Machine-learning estimates, not calculations

According to ML-predicted HSE06, a carbon–niobium defect pair (C<sub>Hf</sub>–Nb<sub>Hf</sub>) in orthorhombic hafnium oxide (HfO<sub>2</sub>) (space group Pca2<sub>1</sub>) has a pairing energy (C<sub>Hf</sub> (q = -2) + Nb<sub>Hf</sub> (q = -1) ⇌ (C<sub>Hf</sub>-Nb<sub>Hf</sub>) (q = -3), positive means attraction) of 0.5 eV. At the ML-predicted HSE06 level, a cadmium–yttrium defect pair (Cd<sub>Ga</sub>–Y<sub>Ga</sub>) in α-GaN shows a pairing energy (Cd<sub>Ga</sub> (q = +1) + Y<sub>Ga</sub> (q = 0) ⇌ (Cd<sub>Ga</sub>-Y<sub>Ga</sub>) (q = +1), positive means attraction) of 0.05 eV.